(10-14) Fr2MgCd2As6O19 surface in R3m | ML-r2SCAN+rVV10 | E_vac − E_VBM 6.24 eV
(-241) ordered GeSe0.875S0.125 surface in P-1 | ML-r2SCAN+rVV10 | E_vac − E_VBM 5.18 eV
baryte (barium sulphate), (210) face | ML-r2SCAN+rVV10 | E_vac − E_VBM 7.32 eV
Ag2ZnTiS4 (silver zinc titanium sulfide) in Pc, (010) face | ML-r2SCAN+rVV10 | E_vac − E_VBM 6.25 eV